Surrogate-model predictions

We ran ML-r2SCAN+rVV10 on Pm-3m YMg(110) on I-42m Ag2ZnSnS4(001) (remark: this method failed a lab check: work of separation) and found that its work of separation is 2.17 J/m².
When a film of Ca(001) on NaF(110) is calculated with ML-r2SCAN+rVV10 (remark: this method failed a lab check: a work of adhesion's change between two substrates), the work of separation is 0.71 J/m².
We ran ML-r2SCAN+rVV10 on monoclinic CoGe(100) deposited on β-W(100) and found that its work of separation is 4.64 J/m².
We ran ML-r2SCAN+rVV10 on delafossite PtCoO2(0001) deposited on cubic TaIr3(111) and found that its work of separation is 6.46 J/m².
We ran ML-r2SCAN+rVV10 on Pmn21 Cu2HgSiS4(010) on Pna21 ZnGeN2(100) and found that its work of separation is 0.89 J/m².
We ran ML-r2SCAN+rVV10 on cubic NiMnSb(111) deposited on hexagonal Nb3Se4(10-10) and found that its work of separation is 1.76 J/m².
When C2/m Pt3Si(11-1) on Fm-3m Al(100) is calculated with ML-r2SCAN+rVV10, the work of separation is 3.68 J/m².
We ran ML-r2SCAN+rVV10 on orthorhombic Mo2C(010) deposited on cubic RhSi(110) and found that its work of separation is 3.78 J/m².
When fcc Ni(110) deposited on tetragonal MoSi2(001) is calculated with ML-r2SCAN+rVV10, the work of separation is 4.42 J/m².
When bcc W(110) deposited on hexagonal YGa2(11-20) is calculated with ML-r2SCAN+rVV10, the work of separation is 3.58 J/m².
When cubic Co2MnGa(110) deposited on rutile IrO2(100) is calculated with ML-r2SCAN+rVV10, the work of separation is 3.66 J/m².
When cubic YPt3(110) deposited on cubic BeS(110) is calculated with ML-r2SCAN+rVV10 (remark: this method failed a lab check: work of separation), the work of separation is 1.69 J/m².